At the ML-r²SCAN level, largely disordered LuZr on an amorphous alumina substrate, with 4.5 interfacial O atoms per nm² (remark: a learned potential made the glass; this method failed a lab check) shows an effective work function of 3.29 eV. According to ML-r²SCAN, crystalline NbTc on an amorphous hafnium oxide substrate, with 2 interfacial O atoms per nm² (remark: a learned potential made the glass; this method failed a lab check) has an effective work function of 4.05 eV. According to ML-r2SCAN+rVV10, Be(IO$_{3}$)$_{2}$ (C2/c) has an electron effective mass of 1.54 m_e. According to ML-r2SCAN on a learned potential's paths, B$_{\mathrm{i}}$ diffusion in AlB$_{2}$ (aluminium diboride) (P6/mmm) (path: the easiest) has a migration barrier of 0.56 eV. According to ML-r2SCAN with hybrid band edges, the amorphous La$_{0.6}$Hf$_{0.4}$O$_{1.7}$–ML molybdenum ditelluride interface (remark: a learned potential made the glass; this method failed a lab check) has an electron barrier of 2.94 eV. According to ML-r2SCAN+rVV10, quasi-harmonic to first order, Mn$_{3}$Te$_{4}$Se$_{2}$ (C2/m) has a mean linear thermal expansion at 300 K by r2SCAN of 16.8 10⁻⁶/K. At the ML-r²SCAN level, amorphous Ta55Ca29Te16 oxide (remark: a learned potential made the glass) shows a static dielectric constant of 16.7. According to ML-r2SCAN+rVV10, amorphous 71.8ZnO–25Ga$_{2}$O$_{3}$–3.2In$_{2}$O$_{3}$ (mol%) (remark: a learned potential made the glass) has a density of 5.44 g/cm³. At the ML-r2SCAN+rVV10 level, PrZnSe (F$\bar{4}$3m) shows a formation energy of -1.14 eV/atom. At the ML-DD-r2SCANH with spin-orbit coupling level, Sr$_{2}$NiTeO$_{6}$ (P2$_{1}$/c) shows a predicted band gap of 4.84 eV. At the ML-r²SCAN level, the interface between titanium aluminum carbide 312 and gallium nitride (0001) shows an interface energy of -2.06 J/m². At the ML-r2SCAN+rVV10 level, platinum(001) on an yttrium orthoaluminate (100) substrate (remark: this method failed a lab check) shows a work of separation of 1.57 J/m². At the ML-r²SCAN level, the (001) face of NaPSe$_{3}$NH$_{3}$ (P2$_{1}$/c) (from the bulk band edges) shows an ionization potential of 5.35 eV. According to ML-r²SCAN, GeCN$_{3}$H$_{6}$I$_{3}$ (P2$_{1}$/c) has a mean lattice thermal conductivity with one isotope of each element at 300 K by the Boltzmann equation in r2SCAN of 0.78 W/(m K). At the ML-r2SCAN with HSE06 band edges level, a vacant Ca site (VCa) in CaSc$_{2}$ZrO$_{6}$ (R3) (Δμ at the growth limit of lowest defect ΔH$_{f}$) (remark: further charges may be stable) shows a formation energy with Fermi level in mid gap of 0.31 eV. According to ML-r²SCAN, H$_{4}$Ca$_{3}$Ti$_{3}$Nb$_{2}$O$_{16}$ (Cm) has a shear modulus of 44.6 GPa. At the ML-r²SCAN level, CaAg$_{2}$Al (Pnma) shows a shear modulus of 25.9 GPa. At the ML-r2SCAN+U+rVV10 level, Al$_{2}$MnSnO$_{6}$ (Imma) shows a formation energy of -2.65 eV/atom. According to ML-r2SCAN+rVV10, tin(100) on a beryllium aluminate (101) substrate (remark: this method failed a lab check) has a work of separation of 0.63 J/m². At the ML-r²SCAN level, the interface between HfNi$_{2}$Ga and AlGaAs$_{2}$(110) shows an interface energy of 0.75 J/m². At the ML-r²SCAN level, SrGeO$_{2}$ (Pmc2$_{1}$) (at a temperature of 300 K) shows an isotopically pure lattice thermal conductivity of 4.8 W/(m K). At the ML-r2SCAN and r2SCAN+rVV10 level, CsLuCd$_{2}$Ir$_{2}$S$_{7}$ (Cmcm) shows an electronic permittivity of 7.07. At the ML-HSE06, on the structure from r2SCAN+rVV10 level, C12H18N2O2 (C2/c) shows an electronic permittivity in HSE06 of 2.62. At the ML model of a learned potential level, a-Al$_{0.5}$Ge$_{0.5}$O$_{1.105}$N$_{0.43}$ shows a density of 3.53 g/cm³. At the ML-r²SCAN level, Sr$_{4}$Sn$_{11}$NbO$_{16}$ (P1) shows a predicted band gap of 0.58 eV. According to ML-HSE06, CsF (caesium fluoride) (P6$_{3}$/mmc) has a predicted band gap of 7.35 eV. At the ML-r2SCAN+rVV10 level, P42/nmc ZrO2(100) on P6/mmm Li3N(10-10) (remark: this method failed a lab check) shows a work of separation of 1.87 J/m². At the ML-r2SCAN+rVV10 level, amorphous 72SiO$_{2}$–14SrO–9GeO$_{2}$–5MgO (mol%) (remark: a learned potential made the glass) shows a Young's modulus of 64 GPa. According to ML-r2SCAN, from the Fermi surface, Zr$_{2}$TaNb$_{2}$AlPt$_{3}$ (P4/mmm) has a mean plasma frequency of 4.15 eV. At the ML-r2SCAN+rVV10 with HSE06 band edges level, P63/mmc Dy(10-10) on R3m MoS2(0001) (remark: this method failed a lab check; 4f levels left out) shows an electron barrier of 0.54 eV. According to ML-r2SCAN, quasi-harmonic to first order, Nb$_{3}$Te$_{4}$ (C2/m) has a mean linear thermal expansion at 300 K by r2SCAN of 11.8 10⁻⁶/K. At the ML-r²SCAN level, the interface between ScRh and Cd$_{2}$SeTe(001) shows an interface energy of 0.10 J/m².